Estimates, from a fitted model

Table. ML-estimated band gap [eV].
Al0.1Ga1.9GeO4 is 3.93
CrVSe2O8 is 2.17
Na2Sr3Sn3S10 is 2.65
Zn3Cs2Te4 is 2.71
Er3BS3O3 is 2.69
S2P is 3.14
K2Nd1.99Gd0.01Sb2S9 is 2.03
ZnPtGaN3 is 1.60
P0.25Al0.75 is 1.20
Bi2CrBr2O11 is 2.68
Zn0.97Co0.03S is 3.56
ZrTe2O8 is 3.45
InP0.06As0.94 is 0.44
PtSe is 0.76
ScNb0.6Ta0.4Pb2O6 is 3.42
CdPO3 is 4.66
Mg1.88In0.12Si [Pnma] is 0.75
ZnB2O4 is 6.36
CdO0.79F0.21 is 2.83
SrAu1.9B0.1F8 is 3.46
Mg0.4Ni0.6O is 4.12
MgGeP2 is 2.08
Ba2NdTaO6 [C2/m] is 4.39
Ba3Tb2P4S11.2O4.8 is 3.71